Estimates for ideal, clean interfaces

With ML-predicted r²SCAN+rVV10, we obtain for hexagonal La(0001)/tetragonal BiOCl(001) (remark: this method failed a lab check: work of separation) a work per unit area to separate the interface into two free surfaces of 0.88 J/m².